Estimates, from a fitted model

# ML-estimated energy gap [eV]; ML-estimated enthalpy of formation from the elements [eV atom⁻¹]; ML-estimated room-temperature thermal conductivity [W/(cm K)]
TiTlSe0.3S1.7: 0.8, -1.12, 0.0112
Ba3Er2(VSe4)4: 1.1, -1.34, 0.0062
Na0.8Ag0.2TiFeO4: 2.2, -2.39, 0.0287
La3LuS6: 2.1, -2.42, 0.0135
Ge0.42Sn0.58O2: 3.9, -1.98, 0.391
CeGd3S6: 1.5, -2.34, 0.0125
Cs6Cu(TeO5)2: 2.5, -1.60, 0.0113
HHg2NO5: 3.4, -0.50, 0.0104
KPb2Br5: 3.5, -1.23, 0.00394
TiCuO3 (R-3): 2.4, -2.32, 0.0389
Fe1.95Mn0.05SiO4: 3.3, -2.20, 0.0295
BaNa1.88K0.12SnS4 (I-42d): 3.2, -1.39, 0.0125
Cs1.9K0.1MgSe2: 3.4, -1.47, 0.0062
Na3BiSbCl9: 3.0, -1.43, 0.00462
V0.85Co0.15O: 0.49, -2.22, 0.0474
CdSe0.74S0.26: 1.9, -0.74, 0.0457
Fe2Si0.95Ge0.05O4: 3.3, -2.17, 0.0283
ZrBr2.77Cl0.1: 0.9, -1.64, 0.0093
TlLaSe2: 1.9, -1.58, 0.0107
Mg5Te8Sb: 1.1, -0.73, 0.0097
K2Cd3O4: 2.4, -1.37, 0.0336
DyIn2.76Ga0.24S6: 1.6, -1.15, 0.0102
RbNdV4O12: 2.6, -2.65, 0.0216
BaGaAgSe3: 2.1, -1.19, 0.0054
SrSi7N10: 4.0, -1.27, 0.100
Zn0.83Hg0.17Te: 1.4, -0.51, 0.0183
Cd0.99Mn0.01SiSb2: 0.9, -0.02, 0.0432
SiPdSe3: 1.6, -0.48, 0.0462
Sb3BrO4: 2.9, -1.36, 0.0150
NdLiCr6S11: 0.9, -1.14, 0.0184
In0.6Ga0.64As0.36P0.4: 0.65, -0.27, 0.0215
CuAl0.94Ga0.06O2: 3.4, -2.32, 0.068